Throughout this document, values are a machine-learned model's estimates of what the named functional would produce, not calculations or measurements. Some random noise has been added.

Turning to the Fe_i defect held at a complex of one vacancy and two Zn on adjoining lattice sites in diamond cubic Si (Fd-3m), the ML-HSE06 trapping energy (energy released when the neutral cluster binds one more neutral interstitial) amounts to 2.3 eV.
Result for the dopant-decorated vacancy P2Sn2V in α-germanium, ML-HSE06 level, vacancy-dopant cluster binding energy (amount by which the neutral cluster lies below all its isolated neutral parts): about 3.83 eV.
For a tungsten dopant on a silicon site neighboring an iron dopant on a silicon site in zinc-blende Si0.5Ge0.5 (ordered alloy), the pair binding energy for neutral defects (energy released on pairing) expected from ML-HSE06 is 0.4 eV.
We consider a monovacancy with three Se and one Bi substituted in its first shell in diamond-cubic germanium, for which the ML-HSE06 total neutral-cluster binding energy is 8.36 eV.
In the ML-HSE06 description of the defect in silicon-I made by adding Pt at an interstitial site to the vacancy-centred B4V cluster, the trapping energy (energy released when the neutral cluster binds one more neutral interstitial) is 3.0 eV.
Our ML-HSE06 estimate of the incremental binding energy (separate cluster and interstitial minus the combined complex, all neutral) for the defect in diamond cubic Si made by adding one S atom in an interstitial position to the vacancy-dopant cluster S2V is 4.2 eV.
